Properties predicted by machine learning for real and hypothetical materials

- ZrNb2N3 (space group Immm, orthorhombic): ML-r2SCAN meta-GGA resistivity at 300 K 30.0 μΩ cm
- Tm3Nb2Mo8Ir (space group Pn-3, cubic): ML-r2SCAN meta-GGA resistivity at 300 K 43.4 μΩ cm
- junction between β-Al0.25In0.25Ga1.5O3 and β-Al1.5In0.25Ga0.25O3 on a (001) β-Al0.5Ga1.5O3 substrate: an ML model of a dielectric-dependent hybrid with spin–orbit coupling (remark: this method failed a lab check) hole barrier from the first layer into the second 0.32 eV
- Cu2ScMgO4 (space group P-3m1, trigonal), missing O atom (v_O): ML-DD-RSH-CAM (remark: further charges may be stable) transition level above valence band (+1/0) 1.64 eV
- YTiAl4 (space group F-43m, cubic): ML-r2SCAN meta-GGA plasma frequency 2.50 eV
- LaTiO3Cl (space group C2/m): ML-r2SCAN meta-GGA hole mass 4.5 m_e
- MgTi2S5 (space group Cmcm, orthorhombic), Ti and Mg on each other's sites, charge: 0: ML-r2SCAN meta-GGA energy to exchange two nearby atoms 0.36 eV
- BaZnSbTe4 (space group Pc, monoclinic): ML-r2SCAN meta-GGA plasma frequency 1.83 eV
- LaRuRhAs2 (space group I-4m2, tetragonal): ML-r2SCAN meta-GGA formation energy -0.93 eV/atom
- Cu4HfSe4 (space group P-43m, cubic): ML-r2SCAN meta-GGA hole mass 1.21 m_e
- ZnCaH4 (space group P2/c): ML-r2SCANh electronic permittivity 4.20
- CoMnS2 (space group I-42d, tetragonal): ML-r2SCAN+rVV10, with HSE06's ε∞ static dielectric constant 8.9
- InAlAs2(110) covered by PtZn: ML-r2SCAN with HSE06 band edges (remark: this method failed a lab check) electron barrier 0.54 eV
- amorphous SiNH (atomic ratio Si:N:H = 77:12:11, mass density 2.344 g cm⁻³): ML-r2SCAN meta-GGA (remark: a learned potential made the glass) static dielectric constant 15.4
- SrCN2 (space group R-3m, rhombohedral), substitutional Ho impurity at the Sr site (Ho_Sr): ML-r2SCAN with HSE06 band edges (remark: further charges may be stable; 4f levels left out) transition level above valence band (+1/0) 3.96 eV
- Ca6Sc3Mn7Cu2O23 (space group P-62m, hexagonal), Sc and Mn on each other's sites, charge: 0: ML-r2SCAN+U energy to exchange two nearby atoms 0.58 eV